Crystal, Space group, System, Theory, Result
Hg₂SrTe₄Zn, #12, (101̄) facet, ML-r²SCAN+rVV10, surface energy γ 0.32 J/m²
Ag₃Au₄Pt, #139, -, ML-r2SCAN, ωp 6.81 eV